Estimated by a model fitted to DFT

| formula | space group | system | method | result |
|---|---|---|---|---|
| monoclinic HfZrO4 | Pc | defect pair of a substitutional yttrium impurity at the hafnium site and a native oxygen interstitial (Y_Hf–O_i), alloy in an ordered configuration | surrogate HSE06 | binding energy for Y_Hf (q = -1) + O_i (q = 0) → (Y_Hf-O_i) (q = -1) (energy released on pairing) 0.28 eV |
| hexagonal La2O3 | - | defect pair of a substitutional calcium impurity at the lanthanum site and a substitutional strontium impurity at the lanthanum site (Ca_La–Sr_La) | surrogate HSE06 | binding energy for neutral pair from neutral constituents (energy released on pairing) 0.66 eV |
| 4H-SiC | - | defect pair of a substitutional iron impurity at the carbon site and a substitutional gallium impurity at the silicon site (Fe_C–Ga_Si) | surrogate HSE06 | binding energy for Fe_C (q = 0) + Ga_Si (q = -1) → (Fe_C-Ga_Si) (q = -1) (energy released on pairing) 0.36 eV |
| monoclinic HfO2 | P21/c | Si on O's site next to interstitial O | surrogate HSE06 | binding energy for EF = Ev + Eg/2 (energy released on pairing) 4.47 eV |